These calculated values have been blurred a little, so none is exact.

System: the arsenic impurity occupying germanium site 3 in plane 5, surrounded by 2 Ge and 2 Si, at an amorphous Ti0.50(Si,Ge)0.50 contact on Si0.5Ge0.5 (sample 22); functional: approximate r²SCAN (VASP, relaxed); dopant segregation energy referenced to the bulk: about -0.43 eV.
The migration energy barrier along the [0 0 1] direction obtained with approximate r2SCAN for Br hopping between interstitial positions in tin oxide SnO2 (P42/mnm, rutile, q = -1) (remark: In r2SCAN a form with the displaced host atom further from the guest, or the host further rearranged, lies up to 0.5 eV below the lowest compact form) is about 0.0 eV.
Approximate r2SCAN migration barrier in all three dimensions for Pt migration by the interstitial mechanism in TiO2 (I41/amd, anatase, charge +2): 1.6 eV.
For monolayer PtS2 on PdTe2 (remark: this method failed a lab check: a barrier's change between two contacts, against spectra), the E_F − E_v at the interface at the approximate r²SCAN+rVV10 with HSE06 band edges level of theory is about 1.57 eV.
The approximate r²SCAN+rVV10 with HSE06 band edges number for the E_c − E_F at the interface of Zn2SnO4(010) [spinel (110)] contacted by Na(110) (remark: this method failed a lab check: a barrier's change between two metals on one substrate) is 0.1 eV.
Checked the approximate HSE06 E_bind (E_F at the CBM, > 0 is attractive) for an O-on-S substitution paired with a S-site vacancy (O_S–V_S) in 2H-MoS2 and got about -0.1 eV.
Note on a vertical Mo0.5W0.5S2/PtTeSe heterostructure of monolayers: CBO (Mo0.5W0.5S2 − PtTeSe) with approximate r²SCAN+rVV10 with HSE06 band edges is 0.56 eV.
Within approximate HSE06 with spin–orbit coupling, the VBO (Si0.9375Ge0.0625 − Si0.34375Ge0.65625) for a SiGe (6.25% Ge)/SiGe (65.625% Ge) heterostructure on a (110) Ge substrate comes to -0.27 eV.
The approximate r²SCAN+rVV10 number for the work per unit area to separate the interface into two free surfaces of a Hf3AlN(010)/fcc Co(111) junction is 4.72 J/m².
Q: What is the approximate HSE06 (+1/0) charge transition level above the VBM for C on Si's site next to interstitial O in 4H-SiC (P63mc) (remark: C_Si–O_i(+1) can rearrange into a lower defect; C_Si–O_i can rearrange into a lower defect)? A: about 0.82 eV.
Approximate r²SCAN+rVV10 with HSE06 band edges VBO (MoTeS − MgAl2Se4) for a vertical MgAl2Se4/MoTeS heterostructure of monolayers (remark: this method failed a lab check: barrier for holes): about -0.5 eV.
For a system consisting of SrCaSn(001) with a BeO(10-10) overlayer, the approximate r²SCAN+rVV10 with HSE06 band edges CBO (BeO − SrCaSn) is about 3.56 eV.
We consider GeS on BiOI, for which the approximate r²SCAN+rVV10 with HSE06 band edges CBO (GeS − BiOI) is about 1.40 eV.
The value we adopt for the approximate r²SCAN+rVV10 with HSE06 band edges VBO (WSe2 − ZrS2) of ZrS2 on WSe2 (remark: this method failed a lab check: barrier for holes) is about 0.94 eV.
The short answer is that the approximate r2SCAN relative energy (Ge site in bulk-like Si0.75Ge0.25 vs. main interface site) for Sn_Ge or Sn_Si at the interface between Si and the Si0.75Ge0.25(001) substrate (1.66×10¹⁴ atoms/cm²) (remark: the alloy is an ordered stand-in) is 0.00 eV.
Here the vacancy formation energy (E_vf) for Ta-vacancy-assisted migration of Ta-site Mg in Ta (Im-3m, bcc) is given by approximate r2SCAN as about 2.87 eV.
The approximate r²SCAN+rVV10 number for the work of separation without relaxation of monolayer TiS3 on Cu(111) (remark: the sheet didn't stay whole) is about 2.27 J/m².
What does approximate HSE06 give for the E_bind (neutral defects, > 0 is attractive) of C on N's site next to Mn on Ga's site in wurtzite GaN (P63mc)? about 1.21 eV.
